ML estimates for real and hypothetical materials (not simulated directly):

- LaOAg3 (C2/m, #12): ML-r2SCAN+rVV10 total DOS at the Fermi energy 0.225 per eV per atom